Estimates, from a fitted model

Columns: ML-estimated high-frequency dielectric constant; ML-estimated formation enthalpy [eV/atom]; ML-estimated atomic volume Ω [Å³]; ML-estimated static relative permittivity; ML-estimated highest phonon frequency [meV]
Pb0.41Sn0.59Se: 27 -0.45 27.8 226 8.3
Co2(SO4)3: 3.2 -1.42 12.23 7.4 160
Y2ZnS4: 5.3 -1.99 23.6 11.6 45
CuIr0.96Cr1.04S4: 12 -0.63 17.07 13.3 50
CdS4Ir2: 9 -0.53 18.76 12.2 48
Zn0.99Ni0.01Se: 6.0 -0.84 22.7 9.1 27
CoTiNaO4: 4.3 -2.36 11.16 13.1 95
Cu2ZnSnO2.32Se1.68: 7.6 -0.93 16.27 13.8 66